Surrogate-model predictions

ML-predicted HSE06 gives Ga substituting for Si and a single C interstitial side by side in SiGe, ordered as zinc blende (the real alloy is random) (remark: shallow levels aren't counted) a +1/0 level relative to the VBM of 0 eV.
estimated HSE06 gives interstitially diffusing S carrying total charge 0 in ZnSe (zinc-blende) a long-range migration barrier of 0.87 eV.
surrogate HSE06 gives the Re_In-Zr_In pair in bixbyite In2O3 (Ia-3) an energy gain upon Re_In(+1) + Zr_In(+1) + e⁻ → Re_In–Zr_In(+1) of -0.14 eV.
surrogate HSE06 gives selenium on the oxygen site next to an oxygen interstitial in α-Al2O3 a binding energy of the neutral pair of 0.74 eV.